According to ML-r2SCAN+SOC, triclinic AsCl2F5 (P-1, No. 2) has a linear spin-splitting coefficient for holes of 0.0000 eV Å.
According to ML-r2SCAN+SOC, Sc2Mo3O12 (C2/c) has a linear spin-splitting coefficient for holes of 0.0000 eV Å.
According to ML-r2SCAN+SOC, orthorhombic AlAg2Hg3PS8 (Ibam, No. 72) has a linear spin-splitting coefficient for holes of 0.0000 eV Å.
According to ML-r2SCAN+SOC, orthorhombic Sc6Sb6S17 (P21212, No. 18) has a linear spin-splitting coefficient for holes of 0.0811 eV Å.
According to ML-r2SCAN+SOC, monoclinic Fr5NaH6 (C2/m, No. 12) has a linear spin-splitting coefficient for holes of 0.0000 eV Å.
According to ML-r2SCAN+SOC, tetragonal Sr4CaZr5O15 (P4/mmm, No. 123) has a linear spin-splitting coefficient for holes of 0.0000 eV Å.
According to ML-r2SCAN+SOC, cubic potassium aluminate (KAlO2) (Fd-3m, No. 227) has a linear spin-splitting coefficient for holes of 0.0000 eV Å.
At the ML-r2SCAN+SOC level, monoclinic K2Ga2GeS7 (P21, No. 4) shows a linear spin-splitting coefficient for holes of 0.0713 eV Å.
At the ML-r2SCAN+SOC level, orthorhombic lithium sodium sulfate (NaLiSO4) (Pnma, No. 62) shows a linear spin-splitting coefficient for holes of 0.0000 eV Å.
According to ML-r2SCAN+SOC, Re4O9Br8 (P-1) has a linear spin-splitting coefficient for holes of 0.0000 eV Å.
According to ML-r2SCAN+SOC, PbS2 (Pnnm) has a linear spin-splitting coefficient for holes of 0.0000 eV Å.
At the ML-r2SCAN+SOC level, trigonal Mn3ZrS5 (P32, No. 145) shows a linear spin-splitting coefficient for holes of 0.0679 eV Å.
According to ML-r2SCAN+SOC, monoclinic CdZn2I6 (Pc, No. 7) has a linear spin-splitting coefficient for holes of 0.1136 eV Å.
According to ML-r2SCAN+SOC, orthorhombic Al4As2Se3 (Imm2, No. 44) has a linear spin-splitting coefficient for holes of 0.0983 eV Å.
According to ML-r2SCAN+SOC, La4HfZrC2O14 (R3c) has a linear spin-splitting coefficient for holes of 0.0680 eV Å.
According to ML-r2SCAN+SOC, triclinic Si20H22B2As2O14 (P-1, No. 2) has a linear spin-splitting coefficient for holes of 0.0000 eV Å.